- InSbO3 [P-1]: ML-r²SCAN, without spin-orbit coupling, averaged at 300 K, over all directions ⟨m$_{h}$*⟩ 1.69 m₀